Estimated by a model fitted to DFT

ML-r²SCAN+rVV10 run on aluminum diboride (0001) on top of copper gallium sulfide (101) (remark: this method failed a lab check: work of separation) finished: interface separation energy = 1.3 J/m2
ML-r²SCAN+rVV10 run on barium chloride (001) on top of Ag2BaSnS4(100) finished: interface separation energy = 0.4 J/m2
ML-r²SCAN+rVV10 run on Pm-3n V3Sb(110) on Pm-3m NbIr3(111) finished: interface separation energy = 5.2 J/m2
ML-r²SCAN+rVV10 run on Pmmn Ag3Sn(001) on P-6m2 WC(10-10) finished: interface separation energy = 1.9 J/m2
ML-r²SCAN+rVV10 run on AuZn(110) on top of Pt2Ge(10-10) finished: interface separation energy = 2.8 J/m2
ML-r²SCAN+rVV10 run on yttrium(0001)/fluorite-structured cobalt disilicide (111) (remark: this method has passed no lab check, and failed one on pairs that react) finished: work of interfacial separation per unit area = 3.9 J/m2
ML-r²SCAN+rVV10 run on Pt2B(10-10) on top of sodium chloride (100) (remark: this method failed a lab check: work of separation) finished: interface separation energy = 0.4 J/m2
ML-r²SCAN+rVV10 run on Pd(111) on NbN(110) (rock salt structure) (remark: this method has passed no lab check, and failed one on pairs that react) finished: work of interfacial separation per unit area = 3.9 J/m2
ML-r²SCAN+rVV10 run on tantalum(110) on top of iron(II) fluoride (110) (remark: this method failed a lab check: work of separation) finished: interface separation energy = 2 J/m2
ML-r²SCAN+rVV10 run on Fm-3m GeTe(110) on F-43m InAs(100) finished: interface separation energy = 0.5 J/m2
ML-r²SCAN+rVV10 run on W(110) on Ti-ended CaTiO3(010) (orthorhombic perovskite structure) (remark: this method failed a lab check: a work of adhesion's change between two substrates) finished: work of interfacial separation per unit area = 2.7 J/m2
ML-r²SCAN+rVV10 run on cobalt monoboride (001) on top of Sc3InN(100) finished: interface separation energy = 3.9 J/m2